Output of a DFT surrogate for materials that may not exist:

P4/nmm AgLaOS(001)/Pm$\bar{3}$m Sr$_{3}$BiN(100) heterojunction | ML-r2SCAN+rVV10 with HSE06 band edges | barrier height for holes going from AgLaOS to Sr$_{3}$BiN -1.85 eV
P$\bar{3}$m1 Er$_{2}$O$_{2}$Se(0001)/Pnma La$_{2}$TiO$_{5}$(001) heterojunction | ML-r2SCAN+rVV10 with HSE06 band edges (remark: 4f levels left out) | barrier height for holes going from Er$_{2}$O$_{2}$Se to La$_{2}$TiO$_{5}$ 2.47 eV
F$\bar{4}$3m YPtSb(110)/Cmc2$_{1}$ Sr$_{2}$Nb$_{2}$O$_{7}$(010) heterojunction | ML-r2SCAN+rVV10 with HSE06 band edges | barrier height for holes going from YPtSb to Sr$_{2}$Nb$_{2}$O$_{7}$ 4.12 eV
P3121 GeO2(10-11) on P2/c ScTaO4(010) | ML-r2SCAN+rVV10 with HSE06 band edges | barrier height for holes going from GeO$_{2}$ to ScTaO$_{4}$ -0.50 eV
Fm$\bar{3}$m Li$_{2}$O(111)/F$\bar{4}$3m BeS(111)A heterojunction, coincidence cell 3 | ML-r2SCAN+rVV10 with HSE06 band edges | barrier height for holes going from Li$_{2}$O to BeS -1.60 eV
I4/mmm La$_{2}$O$_{2}$Te(101)/P4$_{2}$/mnm ZnSb$_{2}$O$_{6}$(101) heterojunction | ML-r2SCAN+rVV10 with HSE06 band edges | barrier height for holes going from La$_{2}$O$_{2}$Te to ZnSb$_{2}$O$_{6}$ 2.98 eV
C2/m HgCdO2(11-1) on P63/mmc MoTe2(0001) | ML-r2SCAN+rVV10 with HSE06 band edges | barrier height for holes going from HgCdO$_{2}$ to MoTe$_{2}$ -0.77 eV
C2/c Ba$_{2}$ZnO$_{3}$(001)/P4$_{2}$/nmc ZrO$_{2}$(001) heterojunction, coincidence cell 2 | ML-r2SCAN+rVV10 with HSE06 band edges | barrier height for holes going from Ba$_{2}$ZnO$_{3}$ to ZrO$_{2}$ 1.30 eV
P4$_{2}$/nmc ZrO$_{2}$(001)/P4/n SrBr$_{2}$(001) heterojunction | ML-r2SCAN+rVV10 with HSE06 band edges | barrier height for holes going from ZrO$_{2}$ to SrBr$_{2}$ -1.33 eV
I$\bar{4}$2d CuGaTe$_{2}$(103)/Pnma CaMnO$_{3}$(001) heterojunction | ML-r2SCAN+rVV10 with HSE06 band edges | barrier height for holes going from CuGaTe$_{2}$ to CaMnO$_{3}$ 2.06 eV
Fm$\bar{3}$m RbF(100)/Fm$\bar{3}$m SnF$_{3}$(100) heterojunction | ML-r2SCAN+rVV10 with HSE06 band edges | barrier height for holes going from RbF to SnF$_{3}$ -1.96 eV
P4mm PbTiO$_{3}$(210)/R$\bar{3}$m CuInO$_{2}$(01$\bar{1}$2) heterojunction, coincidence cell 2 | ML-r2SCAN+rVV10 with HSE06 band edges | barrier height for holes going from PbTiO$_{3}$ to CuInO$_{2}$ -0.73 eV